According to ML-r²SCAN, amorphous Si78Fe22 oxide (remark: a learned potential made the glass) has a formation energy E_f of -2.79 eV per atom. According to ML-r2SCAN+rVV10, Ba3SnO5 [I-4] (remark: without LO-TO splitting) has a highest Γ-point phonon frequency of 672 cm^-1. According to ML-r²SCAN, amorphous SiO2/HfO2 with an oxide layer of 50% Tb and 50% P (remark: a learned potential made the glass; this method failed a lab check; the HfO2 is largely crystalline) has a ΔVt of -0.333 V. According to an ML model of a dielectric-dependent hybrid + SOC, BiScO3/BaHf0.25Ti0.75O3 grown on NdScO3(001) (remark: this method failed a lab check) has a conduction band offset E_c(BaHf0.25Ti0.75O3) − E_c(BiScO3) of -0.86 eV.